Estimates for ideal, clean interfaces

1. P4/mbm YB4(001) on I41/amd MoB(001): ML-predicted r²SCAN+rVV10 separation work 3.23 J/m²
2. film of K(111) on Cd(0001): ML-predicted r²SCAN+rVV10 separation work 0.65 J/m²
3. film of TaP(001) on PdTe(10-10): ML-predicted r²SCAN+rVV10 separation work 3.24 J/m²
4. Pnma Co2Si(100) on Fm-3m Pt(110): ML-predicted r²SCAN+rVV10 separation work 4.38 J/m²
5. Pnma NiGe(001) on Immm Sr2PdO3(001): ML-predicted r²SCAN+rVV10 (remark: this method failed a lab check: work of separation) separation work 1.1 J/m²
6. film of Zr2Ni(110) on Cu(100): ML-predicted r²SCAN+rVV10 separation work 3.41 J/m²
7. film of MnAl(001) on YGe(111): ML-predicted r²SCAN+rVV10 separation work 2.52 J/m²
8. film of Ta3AlC2(0001) on Pt6Si5(001): ML-predicted r²SCAN+rVV10 separation work 4.51 J/m²
9. film of MnPt(001) on CoB(210): ML-predicted r²SCAN+rVV10 separation work 4.14 J/m²
10. film of SrAg5(0001) on ScAl3N4(010) [wurtzite (11-20)]: ML-predicted r²SCAN+rVV10 (remark: this method failed a lab check: work of separation) separation work 1.25 J/m²
11. Pm-3m LaPb3(110) on I4/m Ta4N5(001): ML-predicted r²SCAN+rVV10 separation work 1.5 J/m²
12. Fm-3m TiN(100) on Ima2 Sr2In2O5(100): ML-predicted r²SCAN+rVV10 (remark: this method failed a lab check: work of separation) separation work 2.09 J/m²
13. film of CuAu3(110) on AuSn(10-11): ML-predicted r²SCAN+rVV10 separation work 1.97 J/m²
14. film of ZrAl3(001) on RbF(100): ML-predicted r²SCAN+rVV10 (remark: this method failed a lab check: work of separation) separation work 0.56 J/m²
15. Im-3m K(110) on I41md NbAs(001): ML-predicted r²SCAN+rVV10 separation work 0.9 J/m²
16. film of ScTe(10-13) on LaGa2(10-11): ML-predicted r²SCAN+rVV10 separation work 1.75 J/m²
17. W(110)/Na2O(110) (antifluorite type): ML-predicted r²SCAN+rVV10 (remark: this method failed a lab check: a work of adhesion's change between two substrates) ideal work of separation (W_sep) 1.55 J/m²
18. film of Zn2SnO4(001) [spinel (100)] on InAs(110): ML-predicted r²SCAN+rVV10 separation work 1.03 J/m²
19. film of WSi2(001) on bcc W(111): ML-predicted r²SCAN+rVV10 separation work 4.75 J/m²
20. film of LuMg(100) on hexagonal CdSe(10-10): ML-predicted r²SCAN+rVV10 (remark: this method failed a lab check: work of separation) separation work 2.25 J/m²
21. film of ScPt(110) on Bi(01-12): ML-predicted r²SCAN+rVV10 separation work 1.5 J/m²
22. RuAl(110)/TiO2(001) (anatase structure): ML-predicted r²SCAN+rVV10 (remark: this method failed a lab check: a work of adhesion's change between two substrates) ideal work of separation (W_sep) 1.57 J/m²
23. film of LaCu2(10-11) on RuSb2(010): ML-predicted r²SCAN+rVV10 (remark: this method failed a lab check: work of separation) separation work 1.88 J/m²
24. film of TiSi2(001) [Fddd] on Lu(0001): ML-predicted r²SCAN+rVV10 separation work 3.11 J/m²